Surrogate-model predictions

orthorhombic AlGaN$_{2}$(010) [wurtzite (10-10)]/monoclinic MnPS$_{3}$(001) stack | ML-estimated r²SCAN+rVV10 | work of separation: 0.5 J m⁻²
Fd-3m LiGa(110) on I4/mcm Mo5Si3(101) | ML-estimated r²SCAN+rVV10 | work of separation: 2.6 J m⁻²